According to ML-hybrid DFT (HSE06), PdZnF4 [P2_1/c] has a predicted band gap of 3.4 eV.